According to ML-r2SCAN, CaSn(SO₄)₃ [R3] has a m_h* of 20.2 m_0.
At the ML-r2SCAN level, Cs3AuSn4 [Pmmn] shows a m_h* of 0.58 m_0.
At the ML-HSE06 with spin-orbit coupling where it matters, averaged at 300 K, over all directions level, ZnGaAsS [Pmm2] (carriers: holes) shows a HSE06 mean hole effective mass m_h* of 0.283 m_0.
At the ML-r²SCAN+rVV10 level, Sr3As4O12Cl2 [P-3] shows a m_h* of 3.7 m_0.
At the ML-r²SCAN+rVV10 level, PuZrPb₄Se₈ [Ibam] shows a m_h* of 0.82 m_0.
According to ML-r²SCAN+rVV10, Rb2CdPH [P21/m] has a m_h* of 2.19 m_0.
At the ML-r²SCAN+U level, ZnNi₃O₄ [P4/mmm] shows a m_h* of 1.27 m_0.
According to ML-r²SCAN+U+rVV10, Cs₂KCrBr₆ [P-3m1] has a m_h* of 2.90 m_0.
According to ML-r²SCAN+rVV10, ZrGe4Br5F6 [P-1] has a m_h* of 2.41 m_0.
At the ML-r²SCAN+rVV10 level, Ba₂TeBr₂ [P-3m1] shows a m_h* of 1.82 m_0.
According to ML-r²SCAN+U, CoCrO(BO3) [Pnma] has a m_h* of 5.1 m_0.
According to ML-r2SCAN, KAgBe₂F₆ [C2/c] has a m_h* of 22.4 m_0.
According to ML-r2SCAN, ZnCrPa₂O₈ [C2/m] has a m_h* of 3.7 m_0.
According to ML-r²SCAN+rVV10, MgPuCl₆ [P2₁] has a m_h* of 6.0 m_0.
According to ML-r2SCAN, SiTeO4 [C2] has a m_h* of 2.43 m_0.
According to ML-r²SCAN+rVV10, H₂₅C₂₈IN₇ClO₄ [P1] has a m_h* of 12.2 m_0.